Surrogate-model predictions

[ML-estimated r2SCAN+rVV10] monoclinic cobalt monogermanide (100)/AlB2-type ThNi2(0001): work of interfacial separation = 4 J m⁻²
[ML-estimated r2SCAN+rVV10] palmierite-type strontium orthovanadate (0001)/monoclinic ditellurium pentoxide (10-1): work of interfacial separation = 0.71 J m⁻²
[ML-estimated r2SCAN+rVV10] rhombohedral NaRhO2(10-14)/silica(001) [P41212]: work of interfacial separation = 1.64 J m⁻²
[ML-estimated r2SCAN+rVV10] P63/mmc Co(0001) on P42/mnm CoGa3(001): work of interfacial separation = 3.19 J m⁻²
[ML-estimated r2SCAN+rVV10] trigonal BaMg2Bi2(0001)/orthorhombic disilicon dinitride oxide (100): work of interfacial separation = 1.77 J m⁻²
[ML-estimated r2SCAN+rVV10] Y(0001) on CaTiO3(100) (orthorhombic perovskite structure) (remark: this method failed a lab check: a work of adhesion's change between two substrates): work of separation (WoS) = 2.25 J m⁻²
[ML-estimated r2SCAN+rVV10] antifluorite diiridium phosphide (111)/cubic FeCo(110): work of interfacial separation = 3.7 J m⁻²
[ML-estimated r2SCAN+rVV10] tetragonal PdHg(110)/trigonal tin disulfide (0001) (remark: this method failed a lab check: work of separation): work of interfacial separation = 0.56 J m⁻²